Learned estimates of DFT results for real and hypothetical materials (not first-principles results).

Compound & Method & Remark & Result \\
\hline
ZnSe/Al0.125Ga0.875As on Al0.9375Ga0.0625As(001) & ML-HSE06+SOC & this method failed a lab check & VBM of ZnSe relative to Al$_{0.125}$Ga$_{0.875}$As -0.85 eV \\
Ge$_{0.96875}$Sn$_{0.03125}$/Hg$_{0.0625}$Mg$_{0.9375}$S, strained to GaAs (001) & ML-HSE06+SOC & this method failed a lab check & VBM of Ge$_{0.96875}$Sn$_{0.03125}$ relative to Hg$_{0.0625}$Mg$_{0.9375}$S 2.54 eV \\